Estimates, from a fitted model

For each compound: ML-estimated bandgap [eV]; ML-estimated bulk modulus B [gigapascals]
SrScSi4N7 = 4.58 192
KInAs2S6 = 2.28 20.0
SrSc2Te4 = 1.02 44.5
Ag0.9Cu0.1Cd2GaTe4 (I-42m, #121) = 1.15 40.3
Cd0.85Hg0.15Br2 = 3.83 20.6
Gd4Sn(TeO)4 (C2/m, #12) = 0.60 55
Mg2SiS2Se2 = 3.44 53
Sr4NbInO8 (Cmmm, #65) = 3.95 118
ZnGeAsP = 1.74 75
Cs2FeSn3S8 (P21, #4) = 1.94 22.6
Fe3Ge2Bi2Te2S6 = 0.86 41.9
AsOsSe = 0.99 154
CsZnSbSe3 = 1.86 18.3
BaAlSbO3F2 = 4.25 56
Rb0.3K0.7V3O8 (P21/m, #11) = 2.15 58
Rb2Yb2PdS6 = 1.44 38.7
Ce0.75La0.25Cd3P3 = 0.71 63
AgBr6Ce0.3Cs2Sb0.7 = 2.12 20.5
Zn0.87Ga0.13P0.1S0.9 = 2.85 74
Rb3Cr2HS8 = 1.70 15.4
BrCdLaO2 = 3.78 70
SrIn2Co2As4P2 = 0.44 77
SrSnN2 = 1.83 130
Mo0.2W0.8S2 = 2.08 57